Estimated by a model fitted to DFT

Nb5Ge3(211) deposited on copper(110); surrogate r2SCAN+rVV10; work of separation: 3.41 J/m²